compound & symmetry & system & theory & remark & result \\
\hline
amorphous Mo50Si25Nb20Y5 oxide & - & - & ML-r2SCAN with HSE06's shift & a learned potential made the glass; this method failed a lab check & estimated Tauc optical gap 4.1 eV \\
triclinic AgSO4 (silver(II) sulfate) & P-1, triclinic & (1 -2 1)-oriented surface & ML-DFT (r2SCAN) & - & ionization energy 7.8 eV \\
orthorhombic Hf3Ta2As3N2 & Pnma, orthorhombic & - & ML-DFT (r2SCAN) & - & K_0 181 GPa \\
interface of GaAs0.875P0.125 with AlAs, coherently strained to (001)-oriented In0.9375Ga0.0625P & - & - & ML-HSE06 + spin-orbit coupling & this method failed a lab check & conduction band offset (AlAs relative to GaAs0.875P0.125) 0.3 eV \\
trigonal Pt5Cd2ZnSn7 & P3m1, trigonal & - & ML-DFT (r2SCAN) & - & K_0 107 GPa \\
hexagonal YGaGe & P63/mmc, hexagonal & neutral Ga vacancy, Ga-rich & ML-DFT (r2SCAN) & - & formation enthalpy -0.1 eV \\
cubic Mn4P6N12S & I-43m, cubic & - & ML-DFT (r2SCAN) & - & electronic contribution to the dielectric constant from r2SCAN 4.4 \\
β-Al0.25In0.25Ga1.5O3/β-In0.25Ga1.75O3 on β-Al2O3(−201) & - & - & an ML model of a dielectric-dependent hybrid + spin-orbit coupling & this method failed a lab check & conduction band offset (β-In0.25Ga1.75O3 relative to β-Al0.25In0.25Ga1.5O3) -0.2 eV \\
interface of In0.625Al0.375As0.375Sb0.625 with GaSb, coherently strained to (001)-oriented Al0.75Ga0.25As0.1875Sb0.8125 & - & - & ML-HSE06 + spin-orbit coupling & this method failed a lab check & valence band offset (In0.625Al0.375As0.375Sb0.625 relative to GaSb) -0.2 eV \\
orthorhombic SrCaBiSbO6 & P222, orthorhombic & - & ML-hybrid DFT (HSE06) & - & estimated band gap 3.3 eV \\
CaLaYGeSe5 & Pmmn & - & ML-r2SCAN+rVV10 & - & G-modulus 33 GPa \\
K2RuONBr5 & Imm2 & - & ML-r2SCAN+rVV10 & - & formation energy per atom -1.1 eV per atom \\
orthorhombic MgCuGa2 & Cmcm, orthorhombic & - & ML-DFT (r2SCAN) & - & estimated band gap 0.0 eV \\
TiC(100)–1L-SnO interface & - & - & ML-r2SCAN+rVV10 & - & W_ad (unrelaxed) 0.8 J m-2 \\
monoclinic Nd2O2(O2) & C2/m, monoclinic & (2 0 1)-oriented surface, from the bulk band edges & ML-DFT (r2SCAN) & 4f levels left out & ionization energy 5.6 eV \\
a-La16.8Sc11.6Al11.6O60 & - & - & ML-r2SCAN with HSE06's shift & a learned potential made the glass; this method failed a lab check & estimated Tauc optical gap 5.5 eV \\
non-crystalline gallium-arsenic-sulfur (54 at.% Ga, 34 at.% As and 12 at.% S) & - & - & ML-r2SCAN+D3 & a learned potential made the glass & estimated energy gap excluding band tails 1.7 eV \\
a-Ti25.6Al3.4Ta3B1.7O66.3 & - & - & ML-r2SCAN with HSE06's shift & a learned potential made the glass; this method failed a lab check & estimated Tauc optical gap 4.1 eV \\
tetragonal Ba8P5Te & I-4, tetragonal & - & ML-r2SCAN+rVV10 & - & K_0 36 GPa \\
triclinic In4Sn3O12(001)/cubic Cu3NbS4(110) & - & - & ML-r2SCAN+rVV10 with HSE06 band edges & - & valence band offset (In4Sn3O12 relative to Cu3NbS4) -2.2 eV \\
Ca9La8Mg3Ru2Pt15 & P-3m1 & - & ML-DFT (r2SCAN) & - & plasma frequency 2.4 eV \\
monoclinic Ca(SO4)2 & C2/m, monoclinic & - & ML-hybrid DFT (HSE06) & - & estimated band gap 4.7 eV \\
In0.25Ga0.75As/In0.3125Al0.375Ga0.3125P on GaAs(001) & - & - & ML-HSE06 + spin-orbit coupling & this method failed a lab check & valence band offset (In0.25Ga0.75As relative to In0.3125Al0.375Ga0.3125P) 0.7 eV \\
a-Sr16.1Si14.9Al9.3O59.8 & - & - & ML-DFT (r2SCAN) & a learned potential made the glass & estimated E_g including tail states 4.2 eV \\
triclinic La2TaSi3Ni6Pd4 & P1, triclinic & - & ML-DFT (r2SCAN) & - & K_0 150 GPa \\
LiYTi2O6 & Pmc21 & O vacancy & ML-hybrid DFT (HSE06) & further charges may be stable & ε(+1/0) − E_v 4.3 eV \\
tetragonal BiPSe4 & I-4, tetragonal & - & ML-DFT (r2SCAN) & - & effective mass of electrons 0.6 mₑ \\
a-AsSbTe (atomic ratio As:Sb:Te = 22:33:45) & - & - & ML-r2SCAN+rVV10 & a learned potential made the glass & mass density 5.8 g/cm³ \\
trigonal SrTiSiF2 & P3m1, trigonal & - & ML-DFT (r2SCAN) & - & static relative permittivity 35 \\
tetragonal CdAs2(100)/tetragonal Ca2ZnN2(001) & - & - & ML-r2SCAN+rVV10 with HSE06 band edges & - & valence band offset (CdAs2 relative to Ca2ZnN2) -0.2 eV \\
tetragonal TiV2O6 & P41212, tetragonal & - & ML-r2SCAN+U and HSE06 & - & high-frequency dielectric constant 6.2 \\
monoclinic Ca6RuBi2 & P21/c, monoclinic & - & ML-DFT (r2SCAN) & - & K_0 29 GPa \\